Al3MoNb12 (space group #47) was studied in ML-r2SCAN meta-GGA, where its ρ × λ (best axis) equals 14.3 ×10⁻¹⁶ Ω m². Y5P4Te (space group #71) was studied in ML-r²SCAN+rVV10, where its ρ × λ (best axis) equals 28.9 ×10⁻¹⁶ Ω m². Ag2Cu14Ga7InBa9 (space group #194) was studied in ML-r2SCAN meta-GGA, where its ρ × λ (best axis) equals 24.9 ×10⁻¹⁶ Ω m². Cu3Be4Mg16Ca21Sr3 (space group #99) was studied in ML-r2SCAN meta-GGA, where its ρ × λ (best axis) equals 18.2 ×10⁻¹⁶ Ω m². CaEu2PBr3 (space group P4/mmm) was studied in ML-r²SCAN+rVV10, where its ρ × λ (best axis) equals 499 ×10⁻¹⁶ Ω m². Within ML-r2SCAN meta-GGA, Sn9Cu15Fe3ZnSr6 (space group #115) is found to have a ρ × λ (best axis) of 21.2 ×10⁻¹⁶ Ω m². La8SiBi3Te4 (space group #166) was studied in ML-r²SCAN+rVV10, where its ρ × λ (best axis) equals 25.9 ×10⁻¹⁶ Ω m². Within ML-r2SCAN meta-GGA, AuPd5Sm2 (space group #55) is found to have a ρ × λ (best axis) of 23.8 ×10⁻¹⁶ Ω m². Pt5Co5In2Mg6 (space group #59) was studied in ML-r2SCAN meta-GGA, where its ρ × λ (best axis) equals 15.1 ×10⁻¹⁶ Ω m². Within ML-r2SCAN meta-GGA, Mg8Ni2C (space group C2/m) is found to have a ρ × λ (best axis) of 13.4 ×10⁻¹⁶ Ω m². CaPt4CuGa2 (space group R-3m) was studied in ML-r2SCAN meta-GGA, where its ρ × λ (best axis) equals 10.1 ×10⁻¹⁶ Ω m². Ca2PdP3 (space group P21/c) was studied in ML-r2SCAN meta-GGA, where its ρ × λ (best axis) equals 24.1 ×10⁻¹⁶ Ω m².